Machine-learning estimates, not calculations

ML-predicted HSE06 run on monoclinic HfO2 (P21/c), C at an O site next to W substituting for Hf finished: binding energy (positive if they attract) (C_O(-2) + W_Hf(0) → C_O–W_Hf(-2)) = 0.7 eV
surrogate r2SCAN run on SiC (P63mc), interstitial Mn atoms with charge +2, 4H finished: migration barrier = 2.88 eV